Surrogate-model predictions

ML-estimated HSE06 predicts that a nearest-neighbor pair of interstitial Fe and a Mg_B substitution in cubic BN (remark: shallow levels aren't counted) has a thermodynamic +1/0 level above the valence band of 2.49 eV. surrogate HSE06 predicts that an extra N atom between lattice sites adjacent to Y occupying one Hf site in m-HfO2 (remark: shallow levels aren't counted) has a transition level above valence band (-1/-2) of 2.86 eV.